Surrogate-model predictions

According to ML-r²SCAN+rVV10, a WC(10-10) [P-6m2]/La(0001) [P63/mmc] stack has a work of separation of 3.7 J/m2.
According to ML-r²SCAN+rVV10, a CeO2(111) [Fm-3m]/KHoS2(0001) [R-3m] stack has a work of separation of 0.4 J/m2.